Crystal, Symmetry, Functional, Remark, Result
LiBe2GaTe4, "I-42m, #121", ML-r²SCAN, -, K_0 44.7 GPa
MgSi8C8, "P-6m2, #187", ML-r²SCAN, without LO-TO splitting, highest-frequency Γ mode without LO–TO splitting 960 cm⁻¹
Na3Cu2Al5S10, "I-42d, #122", "ML-r2SCAN, without spin-orbit coupling, over all directions", -, electron effective mass 0.33 m_e
La3Y2In2BO12, "C2/m, #12", ML-r²SCAN, -, "directionally averaged lattice thermal conductivity κ_l at 300 K for a monoisotopic composition (Peierls–Boltzmann equation, r2SCAN) 3.5 W/(m K)"